Surrogate-model predictions

film of TbNiSb(100) (F-43m) on BaTiO3(100) (P4mm) | estimated r2SCAN+rVV10 | ideal work of separation (W_sep) 1.94 J/m²
Cmcm TiSi2(001) on P4/nmm HfSiS(001) | estimated r2SCAN+rVV10 | ideal work of separation (W_sep) 0.84 J/m²